Q: What does ML-DFT (r2SCAN) give for a MoB/InGaAs₂(110) Schottky junction?
A: The energy per unit interface area is 1.8 J/m^2.

Q: What does ML-DFT (r2SCAN) give for a Sc₃In/c-BN(001) Schottky junction?
A: The energy per unit interface area is 1.0 J/m^2.

Q: What does ML-DFT (r2SCAN) give for a V₃Ir/Si(111) Schottky junction, with segregated Au?
A: The energy per unit interface area is 0.6 J/m^2.

Q: What does ML-DFT (r2SCAN) give for a Sc/AlGaSb₂(110) Schottky junction?
A: The energy per unit interface area is -1.6 J/m^2.

Q: What does ML-DFT (r2SCAN) give for a TiCo₃/InAs(100) Schottky junction?
A: The energy per unit interface area is 1.0 J/m^2.

Q: What does ML-DFT (r2SCAN) give for a PtAl₂/AlP(001) Schottky junction?
A: The energy per unit interface area is 1.1 J/m^2.

Q: What does ML-DFT (r2SCAN) give for Nb on InAs(001)?
A: The energy per unit interface area is -0.1 J/m^2.

Q: What does ML-DFT (r2SCAN) give for a Zr/InGaP₂(001) Schottky junction?
A: The energy per unit interface area is -2.3 J/m^2.